Estimates, from a fitted model

Columns: ML-estimated Debye temperature [kelvins]; ML-estimated bulk modulus B [GPa]; ML-estimated fusion temperature [K]; ML-estimated volume per atom [Å³]; ML-estimated enthalpy of formation from the elements [eV/atom]
LaFe4Mn3O12: 552 190 1732 10.44 -2.11
Cr0.13W0.87: 383 297 3081 15.40 0.02
KLuW0.32Mo1.68O8 (C2/c): 296 76 1375 13.83 -2.54
NbSeO (P63/mmc): 257 60 1565 17.35 -1.81
BrC2Lu: 211 45.0 1517 18.41 -0.75
YNi2Bi2Se2O4: 253 76 1384 16.04 -1.49
Dy2MnGa8: 315 82 1224 18.22 -0.45
ZnP: 380 80 1174 17.48 -0.30